Machine-learning estimates, not calculations

1. monoclinic ZrO2 (P21/c), V_Zr defect and a vacancy on the Zr sublattice side by side: estimated HSE06 complex binding energy for total charge -1 1.31 eV
2. HfO2 (Pca21), complex of Mn on the Hf sublattice and Sc on the Hf sublattice at nearest-neighbour separation: ML-HSE06 (remark: shallow levels aren't counted) transition level above valence band (+2/+1) 0.61 eV
3. 4H-SiC, Ca_Si-O_C complex: surrogate HSE06 energy released by the reaction Ca_Si(-2) + O_C(+1) → Ca_Si–O_C(-1) 3 eV
4. zinc-blende ZnS (F-43m), extra S atom between lattice sites with C occupying one S site as its nearest neighbour: estimated HSE06 (remark: shallow levels aren't counted) location of ε(+1/0) above the valence band edge 0.72 eV
5. beta-silicon nitride, pair made of a silicon vacancy and the vanadium interstitial: ML-HSE06 binding energy (positive if they attract) (v_Si(-2) + vanadium_i(+2) → v_Si–vanadium_i(0)) 5.52 eV
6. wurtzite GaN, one Y atom in place of a host Ga atom paired with Y at a site normally held by Ga at nearest-neighbour distance: surrogate HSE06 binding energy (attraction positive) for Y_Ga(0) + Y_Ga(0) → Y_Ga–Y_Ga(0) -0.11 eV
7. HfSiO4 (I41/amd), Sc on Hf's site next to interstitial H: ML-HSE06 (remark: shallow levels aren't counted) transition level above valence band (+1/0) 0.1 eV
8. beta-Ga2O3 (C2/m), Mo atom occupying a Ga site next to a Sc atom occupying a Ga site: surrogate HSE06 binding energy, neutral complex from neutral partners 0.05 eV